| compound | symmetry | method | bulk elastic modulus [GPa] |
|---|---|---|---|
| Ni5SnAs2 | Cmcm | ML-r²SCAN | 152 |
| NaYO2 | Cc | ML-r2SCAN+rVV10 | 102 |
| K6In4Cu5Ge5S20 | P1 | ML-r²SCAN | 30 |
| Ti4O3N | Pm-3m | ML-r²SCAN | 245 |
| MnNi3Ge2 | P1 | ML-r2SCAN+rVV10 | 156 |
| LiZnVO4 | R-3 | ML-r²SCAN | 74 |
| Ba8Sr2Co | Immm | ML-r²SCAN | 10 |
| MgAlGaGeN4 | P-43m | ML-r²SCAN | 187 |
| LiFeSi2 | Fm-3m | ML-r²SCAN | 139 |
| Ge3ZnS4 | P-43m | ML-r²SCAN | 39 |
| Sr3Ga4O9 | P-1 | ML-r2SCAN+rVV10 | 85 |
| Ag3Bi2GeTe6 | C2/m | ML-r²SCAN | 53 |
| Mg2AgHfS5 | Cmc21 | ML-r²SCAN | 55 |
| AgSi2P3 | Cc | ML-r²SCAN | 91 |
| Pr4TmPb3Ga | Cmc21 | ML-r²SCAN | 56 |
| FeCo2BiP2O12 | P2/m | ML-r2SCAN+U | 144 |
| CsY5Ti5PdSe12 | Immm | ML-r2SCAN+D4 | 59 |
| RhIr2Cu | P4mm | ML-r²SCAN | 285 |
| Np2GaGe2 | P4/mbm | ML-r2SCAN+rVV10 | 77 |
| MgPt4Zn11 | P4/mmm | ML-r²SCAN | 136 |
| MgPdIn2 | Cmcm | ML-r2SCAN+rVV10 | 80 |
| Zn3V2O8 | Cmce | ML-r²SCAN | 132 |
| Ac2O2S | P-3m1 | ML-r2SCAN+rVV10 | 99 |
| HoNi2Ge2 | I4/mmm | ML-r²SCAN | 133 |
| Ac6Cd2NiHg9 | P4mm | ML-r²SCAN | 52 |
| SiSCl2 | Pna21 | ML-r²SCAN | 8 |
| Hf2Ag3Au | P1 | ML-r²SCAN | 131 |
| K10ZnSnAs6 | P321 | ML-r²SCAN | 19 |
| LiRhGe4 | I4/mcm | ML-r²SCAN | 98 |
| Sc11Al3Cu2Ir2PdAu6 | Pmmn | ML-r²SCAN | 118 |
| Ru4Ge | I4/m | ML-r²SCAN | 284 |
| La11V4O26 | P-1 | ML-r2SCAN+U | 102 |